Estimates, from a fitted model

For each compound: ML-estimated band gap energy [electron volts]; ML-estimated Debye characteristic temperature [K]; ML-estimated highest zone-center phonon frequency [cm^-1]; ML-estimated shear modulus G [GPa]
thallium tin bismuth oxide Tl₄Sn₅Bi₈O₂₄ is 2.63 248 676 33.6
K₂Gd₂Sb₂S₉ is 1.97 217 379 15.5
Cs₂WO₀.₄₁Cl₅.₅₉ is 1.30 141 533 7.1
CsSmSe2 is 2.89 199 171 21.9
hexagonal barium rhenium manganese hydride BaRe₀.₂₅Mn₀.₇₅H₉ [P6₃/mmc] is 2.72 317 2029 17.4
Zn2FeP2I2O7 is 3.14 287 1121 22.0
I₅Sb₂.₇₆Nb₀.₂₄ is 1.27 120 192 7.8
Se₅H₈F₄ is 3.35 188 2270 5.6
AgSb₃(YO₃)₄ is 3.08 379 739 47.8
BiI₀.₁Br₀.₉ is 0.31 108 148 7.2
terbium bismuth aluminum sulfide Tb₄BiAlS₉ is 1.99 271 436 32.2
RbGa₅Ba₀.₆Sr₀.₄O₉ is 4.22 372 842 37.7
Bi1.11Sb0.89Te3 is 0.15 163 151 19.3
cesium gadolinium zinc oxide CsGdZnO₃ is 4.60 286 624 33.9
Li₃SbO₃ is 3.97 384 733 26.0
Sr₂Y₂O₂Te₃ is 2.28 216 486 25.9